Predictions of a model fitted to DFT for known or invented materials

Calculations on Bi1 Ni2 S11 Sb3 (P-1, triclinic) with ML-r²SCAN yield an energy offset of the next same-spin conduction band of 0.08 eV.